Machine-learning estimates, not calculations

| compound | functional | remark | result |
|---|---|---|---|
| B2 NdCd(100)/cubic Ir3Ge7(100) stack | surrogate r2SCAN+rVV10 | - | work of separation (WoS) 3.08 J/m² |
| tetragonal TiAl3(112)/orthorhombic RuB2(110) stack | surrogate r2SCAN+rVV10 | - | work of separation (WoS) 3.69 J/m² |
| orthorhombic RuP2(010)/orthorhombic Al4CO4(110) stack | surrogate r2SCAN+rVV10 | - | work of separation (WoS) 1.07 J/m² |
| KCl(110) covered by Ni(111) | surrogate r2SCAN+rVV10 | this method failed a lab check: a work of adhesion's change between two substrates | interfacial cleavage energy 0.57 J/m² |
| Ir(001) on NaF(110) (rock salt structure) | surrogate r2SCAN+rVV10 | this method failed a lab check: a work of adhesion's change between two substrates | interfacial cleavage energy 0.72 J/m² |
| monoclinic NbTe2(20-1)/D019 Ti3Al(0001) stack | surrogate r2SCAN+rVV10 | - | work of separation (WoS) 1.79 J/m² |
| P-3m1 BaMg2As2(0001) on R-3m Sb2Te3(0001) | surrogate r2SCAN+rVV10 | - | work of separation (WoS) 0.55 J/m² |
| LiYF4(112) covered by Os(0001) | surrogate r2SCAN+rVV10 | this method failed a lab check: a work of adhesion's change between two substrates | interfacial cleavage energy 0.66 J/m² |
| cubic Fe(100)/cubic SrHg(111) stack | surrogate r2SCAN+rVV10 | - | work of separation (WoS) 1.87 J/m² |
| ZrSi(210) covered by Hf(0001) | surrogate r2SCAN+rVV10 | this method has passed no lab check, and failed one on pairs that react | interfacial cleavage energy 3.7 J/m² |
| I4/mcm Co2B(110) on Im-3m Mo(110) | surrogate r2SCAN+rVV10 | - | work of separation (WoS) 5.35 J/m² |
| 3C-Ag(111)/trigonal Pr2O3(0001) stack | surrogate r2SCAN+rVV10 | this method failed a lab check: work of separation | work of separation (WoS) 0.87 J/m² |